README: all listed values are machine-learned estimates of what the stated method would give and should not be cited as calculations or measurements. Some random noise has been added.

The binding energy (positive if they attract) (between neutral defects) obtained with surrogate HSE for a pair made of a vanadium dopant on a Cd site and a Ni interstitial defect in cubic CdTe is 0.8 eV.
For the Y_Hf-C_O associate in monoclinic HfO2 (P21/c), surrogate HSE gives the binding energy E_b (neutral pair from neutral constituents, > 0 is attractive) as about 0.9 eV.
Estimated binding energy of the complex for neutral defects (energy cost of separating the pair) for the (V_{Sr} + H_{i}) complex in antiferrodistortive SrTiO3 (surrogate HSE): 3.7 eV.
The surrogate HSE result for the Eb (neutral pair from neutral constituents, > 0 is attractive) of a vacancy of O next to Y on N's site in Si2N2O (Cmc21) is about 2.9 eV.
This section concerns the (Ni_W + N_i) complex in tungstenite (WS2) (No. 194), whose complex binding energy for neutral pair from neutral constituents (energy released on pairing) in surrogate HSE is about 1.1 eV.
Based on surrogate HSE, the pair binding energy (positive means attraction) for neutral defects for a vacancy of Mo next to As on S's site in 2H-MoS2 (P63/mmc) is estimated at 1.0 eV.
Applied to the Sb-H pair (Sb_{Al}–H_{N}) in 2H-AlN, surrogate HSE gives the binding energy (positive if they attract) (between neutral defects) as 4.47 eV.
Within surrogate HSE, the complex binding energy (> 0 is attractive) for neutral pair from neutral constituents for an Al<sub>i</sub>-V<sub>La</sub> pair in hexagonal La<sub>2</sub>O<sub>3</sub> (P-3m1, #164) comes to about 7.76 eV.
Modelling the Ag_Al–Cr_i center in wurtzite aluminium nitride with surrogate HSE, one finds that the binding energy of the complex (energy cost of separating the pair) for neutral pair from neutral constituents is 5.2 eV.
At the surrogate HSE level, the binding energy of the complex for neutral defects (positive if bound) for interstitial Ru next to interstitial S in anatase TiO2 (I41/amd) is about 2.8 eV.
The surrogate HSE data give the pair binding energy for neutral defects (positive means attraction) for interstitial cobalt neighboring interstitial titanium in zircon-type ZrSiO4 as 1.2 eV.
Going by surrogate HSE, the binding energy (positive if they attract) (between neutral defects) for the Hf–Ti complex (Hf_La–Ti_i) in rhombohedral lanthanum aluminate should be 3.18 eV.
Our surrogate HSE estimate of the binding energy (positive if they attract) (between neutral defects) for the As_O-Hf_Be associate in wurtzite BeO is about 4.6 eV.
With surrogate HSE, the neutral binding energy (referenced to the two isolated neutral defects, positive if pairing is favoured) for one Y atom in place of a host Mo atom and Fe at a site normally held by Mo side by side in MoS₂ monolayer is 1.0 eV.
With exchange and correlation described by surrogate HSE, the binding energy (positive if they attract) (between neutral defects) for a vacancy of O next to Cd on Ga's site in β-Ga2O3 (C2/m) is 2.73 eV.
For the (Mnᵢ–Mnᵢ) defect complex in zinc-blende ZnSe, surrogate HSE gives the association energy for neutral pair from neutral constituents (isolated defects minus complex) as 2.4 eV.
The surrogate HSE prediction for the association energy for neutral pair from neutral constituents (isolated defects minus complex) of the vacancy-W pair (V(O)–W(i)) in corundum (aluminum(III) oxide) is 4.4 eV.
